Properties predicted by machine learning for materials that may not exist (not calculations)

La2CoRh3As4 (P-4m2)
functional: ML-DFT-r2SCAN
λ at the reflectance dip: 535 nm

CuBaTe₂O₇ (No. 40)
functional: ML-DFT-r2SCAN
mean-field ordering temperature: 74 K